# Neural-network predictions for known or invented materials

Calculations on Zn3GeP4 (space group No. 61) with ML-r²SCAN yield a total (electronic + ionic) dielectric constant of 13.9.
With ML-r2SCAN+rVV10, we obtain for a (100)-oriented surface of PbS2 (space group No. 205) an E_vac − E_VBM of 4.52 eV.
Calculations on NiNb2O3(PO4)2 (space group No. 15) with ML-r²SCAN (remark: without LO-TO splitting) yield a highest optical phonon frequency at Γ of 1152 cm⁻¹.
Calculations on amorphous Si67Ta25Al8 oxide with ML-r²SCAN (remark: a learned potential made the glass) yield an estimated band gap including tail states of 3.92 eV.
Calculations on the neutral V(O) defect in NdSbO4 (space group No. 14) (O-rich growth conditions) with ML-r²SCAN yield a defect formation energy of 3.27 eV.
Calculations on Sr3Ta2O8 (space group I422) (at 300 K) with ML-r²SCAN yield a phonon thermal conductivity of the isotopically pure crystal of 2.97 W m⁻¹ K⁻¹.
Calculations on a Rh(001) coating on In2O3(11−20) (corundum type) with ML-r2SCAN+rVV10 (remark: this method failed a lab check) yield an ideal work of separation of 2.14 J/m^2.
Calculations on AgAl5S8 (space group No. 81) with ML-r2SCAN+rVV10 yield an isotopically pure average lattice thermal conductivity at 300 K (r2SCAN, BTE) of 3.5 W m⁻¹ K⁻¹.